Calculated results with some random noise added

polar orthorhombic HfO2, Mg_Hf substitution paired with substitutional Y on the Hf sublattice by approximate HSE06 (remark: the host may rearrange around Mg_Hf(0)) -> binding energy associated with Mg_Hf(0) + Y_Hf(-1) → Mg_Hf–Y_Hf(-1) 0.79 eV
θ-Al2O3, interstitial H atom in the first coordination shell of Hf at a site normally held by Al by approximate HSE06 -> energy gain upon Hf_Al(+1) + H_i(+1) → Hf_Al–H_i(+2) -0.11 eV
hexagonal GaN, F atom occupying a N site paired with a H atom at an interstitial site by approximate HSE06 -> binding energy with the Fermi level at mid-gap -0.13 eV